Note: every value here is a machine-learned estimate of the named method's result; none was calculated or measured. Some random noise has been added.

The binding energy (positive if they attract) (between neutral defects) obtained with surrogate HSE06 for the cadmium-chromium pair (Cd_{Ge}–Cr_{i}) in Ge is about 1.5 eV.
For B on Ge's site next to Be on Ge's site in zinc-blende SiGe (F-43m, an ordered alloy), the E<sub>b</sub> for neutral defects (positive if bound) at the surrogate HSE06 level of theory is 0.11 eV.
Question: For W on Si's site next to interstitial Cu in diamond cubic Si (Fd-3m), what is the pair binding energy (energy released on pairing) for neutral defects in surrogate HSE06? Answer: about 1.6 eV.
[surrogate HSE06] The neutral-interstitial binding energy for one manganese atom in an interstitial position held at the CV complex in Si is 4.0 eV.
Entry for Ca on Si's site next to Cr on Ge's site in zinc-blende SiGe (F-43m, an ordered alloy): surrogate HSE06 binding energy of the complex (neutral defects, positive = bound) = 1.7 eV.
The surrogate HSE06 functional places the E_bind for neutral pair from neutral constituents (> 0 is attractive) for Br on Ge's site next to Sc on Si's site in zinc-blende SiGe (F-43m, an ordered alloy) at 3.1 eV.
Entry for the Ba_{Si}–Ba_{Si} center in zinc-blende Si0.5Ge0.5 (long-range-ordered alloy): surrogate HSE06 complex binding energy (neutral defects, energy cost of separating the pair) = 1.95 eV.
Density functional theory with surrogate HSE06 puts the Eb (isolated defects minus complex) for neutral defects for Sr at a substitutional site next to the F interstitial (Sr_Ge–F_i) in Ge at 1.70 eV.
